Machine-learning estimates, not calculations

Si, Sn_Si–F_Si complex by ML-predicted HSE06 => binding energy (positive if they attract) (between neutral defects) 0.89 eV